Estimates, from a fitted model

# ML-estimated melting point [K]; ML-estimated volume per atom [Å³]; ML-estimated Young's modulus [GPa]; ML-estimated bulk modulus K [GPa]
Hf3NbSb2: 2200 21 160 126
K0.6Rb0.4Br: 920 38 18 14.4
H3Re: 790 7.4 160 99
arsenic(V) chloride (AsCl5): 250 29 12 7.6
Al9Fe3Ge (No. 194): 1300 14.4 190 114
magnesium germanium diarsenide (MgGeAs2): 1100 24 71 63
CeRhGe2: 1700 19.8 120 107
Cu5Sc: 1300 13.5 140 123
arsenic(III) fluoride (AsF3): 300 16.5 17 9.1
CsSe3: 650 34 18 12.0
EuAu: 1400 27 52 47.6
Rb6CoAs4Cl20: 650 29 19 14.1
InSnBr7: 550 33 18 12.7
ScSn: 1700 23 110 71
Li2Ca3Ge7O18: 1500 12.3 110 93
SeI4 (No. 15): 390 40 14 9.9
AgNH2: 500 11.3 28 25.1
Ni2As: 1300 12.2 100 165
Mn0.97Zn0.03Se: 1600 24 41 49.3
Nb5Cu2Pd: 1600 16.0 180 186
CdSi: 770 20 72 65
Rb9SnSe10Bi3: 970 36 22 16.3
CuAl16: 880 16.8 100 78
RbAs4IO6: 870 19.1 41 25.5